These calculated values have been blurred a little, so none is exact

Within approximate HSE06, a bismuth atom occupying a silicon site paired with interstitial nickel in silicon is found to have a binding energy (positive if they attract) (Bi_Si(+1) + Ni_i(0) → Bi_Si–Ni_i(+1)) of 0.14 eV.

Within approximate HSE06, Mg on the Hf site next to N on the O site in HfO2 in Pca21 (remark: the host may rearrange around Mg_Hf–N_O(+5); Mg_Hf–N_O(+5) may not be converged) is found to have a transition level above valence band (+5/+3) of 1.01 eV.

The N_C-O_C pair in 4H-SiC in P63mc was studied in approximate HSE06, where its binding energy of the +2 complex equals -0.3 eV.